Surrogate-model predictions

ML-estimated r2SCAN+rVV10 gives TiO2(110) (P42/mnm) covered by AgInS2(101) (I-42d) an ideal work of separation of 0.7 J/m². ML-estimated r2SCAN+rVV10 predicts that Pm-3m MgAg(110) on Pnma Sr2Ge(100) (remark: this method failed a lab check: work of separation) has an ideal work of separation of 1 J/m². ML-estimated r2SCAN+rVV10 predicts that Fm-3m Rh(100) on Fm-3m InTe(110) has an ideal work of separation of 2.6 J/m². ML-estimated r2SCAN+rVV10 gives Nb3B2(110) (P4/mbm) covered by TiC(100) (Fm-3m) an ideal work of separation of 3.8 J/m². ML-estimated r2SCAN+rVV10 gives Ba3MgNb2O9(11-20) (P-3m1) covered by Sr2SnS4(100) (Ama2) an ideal work of separation of 1.1 J/m². ML-estimated r2SCAN+rVV10 predicts that Pnma Sr2Ge(010) on Pnma YCrO3(110) has an ideal work of separation of 2 J/m². ML-estimated r2SCAN+rVV10 gives Cmcm TiSi2(010) on P6/mmm NbAu2(11-20) an ideal work of separation of 3.7 J/m². ML-estimated r2SCAN+rVV10 gives BaSiO3(001) (P212121) covered by ScPO4(110) (I41/amd) an ideal work of separation of 0.7 J/m². ML-estimated r2SCAN+rVV10 predicts that MgPd(110) (Pm-3m) covered by V2C(110) (Pbcn) has an ideal work of separation of 3 J/m². ML-estimated r2SCAN+rVV10 predicts that Pm-3m SrTl(110) on P-4m2 AlInP2(100) [zincblende (110)] (remark: this method failed a lab check: work of separation) has an ideal work of separation of 1.5 J/m². ML-estimated r2SCAN+rVV10 gives I41/amd CaCrO4(101) on R-3c ZnCO3(10-14) an ideal work of separation of 0.7 J/m². ML-estimated r2SCAN+rVV10 gives Pd(110) (Fm-3m) covered by Al(110) (Fm-3m) an ideal work of separation of 5.9 J/m².